Estimates, from a fitted model

Columns: ML-estimated volume per atom [Å³]; ML-estimated formation enthalpy [eV/atom]; ML-estimated θ_D [K]
Na6ZnO4 | 13.80 -1.58 440
KCa6P7O24 (space group P21/m) | 13.14 -3.04 500
Rb1.9K0.1NaYF6 (space group P21/c) | 17.37 -3.61 300
Si5H5S3N2F3 | 16.22 -1.13 260
PbEuIn2S5 | 23.9 -1.10 230
Nd2MgSn2 | 27.9 -0.76 260
F3H10O5PSr | 9.79 -1.64 340
CuSi2ON6H7 | 9.20 -0.55 430